Estimates for ideal, clean interfaces

Compound; Functional; Remark; Result
Pm-3m TmMg(110) on F-43m YNiBi(110); ML-estimated r²SCAN+rVV10; this method failed a lab check: work of separation; interface separation energy 2.15 J/m²
Pm-3m ZrRh3(110) on P43212 Cu2S(100); ML-estimated r²SCAN+rVV10; this method failed a lab check: work of separation; interface separation energy 2.36 J/m²
rock-salt MgO(100)/rock-salt NiO(100); ML-estimated r²SCAN+rVV10; -; interface separation energy 2.73 J/m²
P63/mmc Zn(0001) on P63/mmc PdTe(10-10); ML-estimated r²SCAN+rVV10; -; interface separation energy 0.89 J/m²
cubic Ti2C(110)/hexagonal Cd(10-10); ML-estimated r²SCAN+rVV10; -; interface separation energy 3.35 J/m²
tetragonal NbP(001)/monoclinic TaTe2(20-1); ML-estimated r²SCAN+rVV10; -; interface separation energy 2.11 J/m²
aragonite-type LaBO3(011)/hexagonal K3P(0001); ML-estimated r²SCAN+rVV10; -; interface separation energy 0.97 J/m²
cubic NaBr(100)/tetragonal ZrO2(100); ML-estimated r²SCAN+rVV10; -; interface separation energy 0.6 J/m²
tetragonal CoSn2(101)/tetragonal BaNb4O6(001); ML-estimated r²SCAN+rVV10; -; interface separation energy 0.96 J/m²
Cu(111) on a ZrC(110) substrate; ML-estimated r²SCAN+rVV10; this method has passed no lab check, and failed one on pairs that react; work of interfacial separation per unit area 3.37 J/m²
rock-salt NdTe(100)/hexagonal Ti2GaC(0001); ML-estimated r²SCAN+rVV10; -; interface separation energy 2.23 J/m²
cubic AuZn(110)/hexagonal Be(0001); ML-estimated r²SCAN+rVV10; -; interface separation energy 2.33 J/m²